Estimates, from a fitted model

ML-estimated a-axis length [Å]
Hf0.75Zr0.25N1.33 [Fm-3m]: 6.34
SnLiTm [P-62m]: 6.77
InScHg5Te8 [F-43m]: 9.41
Cu2Fe0.31S4SnZn0.69 [I-42m]: 5.513
Eu8Ga16Si30 [Pm-3n]: 7.53
Ga2Ca3P6H6O18 [R-3]: 9.81
PbNi2Li [Fm-3m]: 6.206
RuPrSb [I4_1md]: 6.33
ScMnLiF6 [P321]: 6.177
Pr2ErFO4 [P4/mmm]: 4.410
Cu2GeS4 [I-42m]: 6.52
Ba2Zn3Sb2O2 [I4/mmm]: 4.306
Sr2CoO2Mn2Se2 [I4/mmm]: 4.008
Pd2La3 [P4_2/mnm]: 9.03
silver(I) phosphide (Ag3P) [P6_3/mmc]: 4.699
NiSbS0.95Se0.05 [P2_13]: 6.165
Ni8Ga5Ca36 [P-43m]: 8.70
Ti0.06Ge0.94Te [R3m]: 4.842
LiBeP0.18Sb0.82 [P4/nmm]: 4.292
KRb2PF6 [Fm-3m]: 9.17
NiCrLa3S7 [P6_3]: 10.00
K0.6Na1.4Ca3Al2F14 [I2_13]: 8.34
Ir2Ni2AlTi [P-62m]: 6.267
B2Be2HKO6Sr [P6_3/m]: 7.32
H3C1.5Si0.5IO [I4_1/a]: 10.57
GdClS [P4/nmm]: 4.649
Fe2SbMo3 [P4_132]: 6.67
Ta3.87Zr1.03Ti0.015Nb0.045Hf0.03C4.72 [Fm-3m]: 4.984
Sc4.8In1.2TeO12 [R-3]: 9.48
SrGaB4 [P6/mmm]: 3.805
Fe0.4Zn0.6O [Fm-3m]: 4.091
CrAgF6 [R-3]: 5.465